Surrogate-model predictions

Task: estimate the estimated r²SCAN+rVV10 result for the Fm-3m Cu (111)/P6_3/mmc Ti (10-11) interface.
Answer: interfacial work of separation 4 J/m²

Task: estimate the estimated r²SCAN+rVV10 result for the Fm-3m GdSb (100)/P6/mmm TaB2 (10-12) interface.
Answer: interfacial work of separation 2.5 J/m²

Q: What does estimated r²SCAN+rVV10 give for Pm-3m Pd3Sn(100) on Cmcm CrB(111)?
A: The interfacial work of separation is 3.6 J/m².

Q: What does estimated r²SCAN+rVV10 give for the P6_3/mcm Zr5Si3 (0001)/R-3m KLaTe2 (0001) interface (remark: this method failed a lab check: work of separation)?
A: The interfacial work of separation is 0.7 J/m².

Task: estimate the estimated r²SCAN+rVV10 result for Sc(0001) on ZrSi(210) (FeB structure) (remark: this method has passed no lab check, and failed one on pairs that react).
Answer: interfacial work of separation 3.2 J/m²

Task: estimate the estimated r²SCAN+rVV10 result for Fm-3m NaCl(100) on R-3m RbNdSe2(10-11).
Answer: interfacial work of separation 0.2 J/m²

Q: What does estimated r²SCAN+rVV10 give for the Pnma PdGe (011)/R-3m Sb (0001) interface?
A: The interfacial work of separation is 0.8 J/m².

Task: estimate the estimated r²SCAN+rVV10 result for the Cmmm BiTi8O7 (010)/Pbam Ru5Si3 (110) interface.
Answer: interfacial work of separation 3 J/m²

Task: estimate the estimated r²SCAN+rVV10 result for Pm-3m TmAu(110) on Cmcm CaAg(001).
Answer: interfacial work of separation 1.7 J/m²

Task: estimate the estimated r²SCAN+rVV10 result for Pmmn RuB2(100) on R-3m RbErS2(0001) (remark: this method failed a lab check: work of separation).
Answer: interfacial work of separation 0.4 J/m²

Task: estimate the estimated r²SCAN+rVV10 result for Ni (001) in contact with α-MoB-structured WB (112) (remark: this method has passed no lab check, and failed one on pairs that react).
Answer: interfacial work of separation 4.7 J/m²

Q: What does estimated r²SCAN+rVV10 give for the Pm-3n Nb3Sn (110)/Pm-3m ScPt (110) interface?
A: The interfacial work of separation is 3.4 J/m².

Q: What does estimated r²SCAN+rVV10 give for the Im-3m Mo (110)/Amm2 BaTiO3 (010) interface (remark: this method failed a lab check: work of separation)?
A: The interfacial work of separation is 1.8 J/m².

Q: What does estimated r²SCAN+rVV10 give for Ce (001) in contact with MgB-terminated aluminium diboride-structured MgB2 (10−14) (remark: this method has passed no lab check, and failed one on pairs that react)?
A: The interfacial work of separation is 3 J/m².

Task: estimate the estimated r²SCAN+rVV10 result for the Cmcm ZrTe5 (010)/Cmcm Pd3Te2 (021) interface.
Answer: interfacial work of separation 0.7 J/m²

Q: What does estimated r²SCAN+rVV10 give for the R-3m BaSiF6 (10-10)/I-42d CuInSe2 (110) interface?
A: The interfacial work of separation is 0.2 J/m².